These calculated values have been blurred a little, so none is exact

Compound, Space group, System, Functional, Remark, Result
yttrium trifluoride (YF3), #62, "C hopping between interstitial positions, orthorhombic, 4+ charge state", approximate HSE06, -, migration barrier Em in the [0 1 0] direction 1.76 eV
boron arsenide (BAs), #216, "Cr hopping between interstitial positions, zinc-blende, 1+ charge state, unpaired electrons: 5", approximate r²SCAN, -, Em (3D) 1.55 eV
carbon (C), #227, "Zn hopping between interstitial positions, diamond-cubic, 2+ charge state", approximate r²SCAN, -, Em (3D) 0.45 eV
SnO2, P42/mnm, "Na migration by the interstitial mechanism, rutile, charge +1", approximate r²SCAN, -, migration barrier Em in the [0 0 1] direction 0.55 eV
silicon carbide (SiC), #216, "H hopping between interstitial positions, 3C, 1+ charge state", approximate r²SCAN, -, Em (3D) 0.24 eV
InGaAs2, #115, "Be hopping between interstitial positions, ordered zinc-blende, 2+ charge state", approximate r²SCAN, -, E_mig within the (0 0 1) plane 1.12 eV
zinc(II) selenide (ZnSe), -, "Ru hopping between interstitial positions, 2+ charge state", approximate r²SCAN, "The program warned of excitonic_instability at the lowest form or on the highest hop, so an electronic state may not be the lowest; At the highest saddle the closed shell isn't the lowest electronic state; If the spin changes on the way, to 2 unpaired electrons, the barrier in r2SCAN in the smaller cell could be as low as 1.50 eV; If the spin changes on the way, to 4 unpaired electrons, the barrier in r2SCAN could be as low as 1.34 eV", Em (3D) 2.13 eV
nickel monosilicide (NiSi), #62, "diffusion of the P_Si-V_Si complex, orthorhombic", approximate r²SCAN, -, migration energy along at least the [0 1 0] direction 1.58 eV